Machine-learning estimates, not calculations

- beta-Si3N4 (P63/m), Hf on Si's site next to a vacancy of N: ML-predicted HSE06 (remark: shallow levels aren't counted) depth of the +1/0 level below the CBM 3.45 eV
- wurtzite BeO, Sb(Be) diffusing via V(Be) in the -1 charge state: ML-predicted r2SCAN migration barrier 2.48 eV
- GaSb, -3 state of the Li_Ga–V_Ga complex, zinc-blende: ML-estimated r2SCAN kinetic barrier to long-range diffusion 1.63 eV
- bulk 2H-WSe2, complex of oxygen on the selenium site and a fluorine interstitial: ML-estimated HSE06 binding energy associated with O_Se(0) + F_i(-1) → O_Se–F_i(-1) 0.27 eV
- 3C-SiC, B_Si-Ru_C pair: ML-predicted HSE06 binding energy with the Fermi level at the valence band's top 3.16 eV
- zinc-blende ZnSe, S on Se's site next to interstitial Li: surrogate HSE06 complex binding energy with E_F at mid-gap 0.06 eV
- Hf0.5Zr0.5O2 in hafnia's polar orthorhombic form, with Hf and Zr in alternate (001) planes, nearest-neighbor pair of Y on the Zr site and a Ti_Zr substitution: ML-predicted HSE06 energy lowering upon pairing, Ti_Zr(0) + Y_Zr(-1) → Ti_Zr–Y_Zr(-1) 0.12 eV
- zircon-type HfSiO4, La on Hf's site next to interstitial H: ML-HSE06 binding energy (positive if they attract) (La_Hf(0) + H_i(+1) → La_Hf–H_i(+1)) 0.19 eV
- wurtzite AlN, complex of a manganese atom occupying an aluminum site and interstitial carbon: estimated HSE06 (remark: shallow levels aren't counted) transition level below conduction band (+2/+1) 4.44 eV
- α-quartz SiO2 (P3221), Ca_Si-Cu_i complex: estimated HSE06 binding energy (positive if they attract) (Ca_Si(-1) + Cu_i(+1) → Ca_Si–Cu_i(0)) 2.72 eV
- monoclinic HfO2, Lu on Hf's site next to interstitial K: ML-estimated HSE06 energy gain upon Lu_Hf(0) + K_i(+1) → Lu_Hf–K_i(+1) 0.18 eV
- monoclinic ZrO2, single Ti atom replacing Zr paired with Na at a site normally held by Zr at nearest-neighbour distance: ML-HSE06 (remark: shallow levels aren't counted) transition level above valence band (-3/-4) 4.56 eV
- zinc-blende GaAs, single In atom replacing Ga as a nearest neighbour of the Br-on-As substitution: estimated HSE06 (remark: shallow levels aren't counted) +2/0 level, VBM-referenced 0.97 eV
- α-Al2O3 (R-3c), F in place of one O atom next to a Co atom at an interstitial site: surrogate HSE06 binding energy associated with F_O(+1) + Co_i(-1) → F_O–Co_i(0) 1.36 eV
- wurtzite ZnO (P63mc), Fe_Zn substitutional defect next to substitutional Hf on the Zn site: ML-estimated HSE06 (remark: shallow levels aren't counted) transition level above valence band (+3/+2) 0.83 eV
- Ir, Se_Ir–V_Ir complex, fcc: surrogate r2SCAN long-range migration barrier 2.02 eV
- ZrN (Fm-3m), B migration by the interstitial mechanism, rock-salt: ML-predicted r2SCAN migration barrier 1.68 eV
- bixbyite In2O3, La on In's site next to interstitial C: ML-HSE06 fixed-charge binding energy for La_In(0) + C_i(+2) → La_In–C_i(+2) 0.29 eV
- GaP, F on P moving with a neighbouring V_P in charge state +1, zinc-blende: ML-HSE06 migration enthalpy 2.71 eV
- anatase (TiO2), Ga on Ti's site next to Li on Ti's site: ML-predicted HSE06 (remark: shallow levels aren't counted) ε(-1/-2) referenced to the valence band edge 1.41 eV
- diamond-cubic Ge, one Te atom in place of a host Ge atom next to Zn at a site normally held by Ge: estimated HSE06 binding energy with pair and constituents neutral 2.95 eV
- bulk 2H-WS2, interstitial Cr atom paired with an interstitial Li atom at nearest-neighbour distance: estimated HSE06 energy lowering upon pairing, Cr_i(+2) + Li_i(+1) → Cr_i–Li_i(+3) -0.73 eV
- Si2N2O (Cmc21), fluorine substituting for nitrogen next to substitutional lithium on the silicon sublattice: estimated HSE06 (remark: shallow levels aren't counted) ε(+2/+1) above the valence band maximum 0.07 eV
- zinc-blende InP, complex of aluminum on the indium site and a cadmium atom occupying an indium site: estimated HSE06 binding energy of the neutral pair 0.01 eV